Estimated by a model fitted to DFT

When I4/mcm TiSb2(110) on Fm-3m ScSb(100) is calculated with surrogate r²SCAN+rVV10, the separation work is 1.1 J/m². We ran surrogate r²SCAN+rVV10 on the ZrIr₃ (100)/KrF₂ (101) interface (remark: this method failed a lab check: work of separation) and found that its separation work is 4.74 J/m². We ran surrogate r²SCAN+rVV10 on the ZrAl₃ (001)/RbGeI₃ (100) interface (remark: this method failed a lab check: work of separation) and found that its separation work is 0.81 J/m². We ran surrogate r²SCAN+rVV10 on the MgPd (110)/SrPd₂ (110) interface and found that its separation work is 2.29 J/m². We ran surrogate r²SCAN+rVV10 on the Be (0001)/AuSn₄ (001) interface and found that its separation work is 1.36 J/m². When Fd-3m LaMg2(111) on P63/mmc K3Bi(10-10) is calculated with surrogate r²SCAN+rVV10 (remark: this method failed a lab check: work of separation), the separation work is 0.71 J/m². When the FeAs₂ (010)/CaPdF₆ (112̄0) interface is calculated with surrogate r²SCAN+rVV10, the separation work is 1.9 J/m². We ran surrogate r²SCAN+rVV10 on the TbMg (110)/Ba₂NF (0001) interface (remark: this method failed a lab check: work of separation) and found that its separation work is 1.15 J/m². We ran surrogate r²SCAN+rVV10 on the TaMoN (001)/PtS (100) interface (remark: this method failed a lab check: work of separation) and found that its separation work is 1.8 J/m². We ran surrogate r²SCAN+rVV10 on the Pd₇Se₂ (001)/cubic C (100) interface (remark: this method failed a lab check: work of separation) and found that its separation work is 3.98 J/m². When the In (110)/ZnSiAs₂ (110) interface is calculated with surrogate r²SCAN+rVV10 (remark: this method failed a lab check: work of separation), the separation work is 0.9 J/m². We ran surrogate r²SCAN+rVV10 on Fm-3m Th(100) on P212121 Ag2SiO3(001) (remark: this method failed a lab check: work of separation) and found that its separation work is 3.32 J/m².